Surrogate-model predictions for real and hypothetical materials

Sr₂Al₃Si (space group #166), (112̄0) surface by ML-r2SCAN → work function 3.42 eV
amorphous La₀.₆₂Si₀.₃₈OxNy (N/(N+O) = 0.13) by an ML model of a learned potential → density 5.17 g/cm³
DyLaO₃/Ge insulator-semiconductor interface by ML-r2SCAN with hybrid band edges (remark: a learned potential made the glass; this method failed a lab check; 4f levels left out) → electron barrier 2.62 eV
AlSb(110)/TiFe interface by ML-r2SCAN with HSE06 band edges (remark: this method failed a lab check) → electron barrier 0.84 eV
Sb₂TeSe₂(0001) [R3m] on a C(111) [Fd3̄m] substrate by ML-r2SCAN+rVV10 with HSE06 band edges → valence offset (film less substrate) 1.22 eV
ScIn7N8 (space group P3m1) by ML-r2SCAN → bulk modulus 141 GPa
AgZrO(AsO₄) (space group #15) by ML-r2SCAN → electronic permittivity 3.87
largely disordered SrZr on amorphous ZrO2 by ML-r2SCAN (remark: a learned potential made the glass) → unrelaxed work of separation 3.89 J/m²
amorphous Si₀.₈₉Al₀.₀₄Ba₀.₀₅B₀.₀₂OxNy (N/(N+O) = 0.22) by ML-r2SCAN+rVV10 (remark: a learned potential made the glass) → density 2.63 g/cm³
C₄H₆NaN₃O₅ (space group #62) by ML-r2SCAN+rVV10 → hole mass 10.0 m_e
F-43m YNiSb(110) on Fm-3m BaF2(110), fit 2 by ML-r2SCAN+rVV10 (remark: this method failed a lab check) → work of separation 0.87 J/m²
amorphous As48Ta40Sc12 oxide by ML-r2SCAN (remark: a learned potential made the glass) → formation energy -2.53 eV/atom